a-Se-Te-Ga (27 at.% Te and 16 at.% Ga, balance Se) by ML-r²SCAN+rVV10 (remark: a learned potential made the glass) -> density ρ 4.9 g/cm3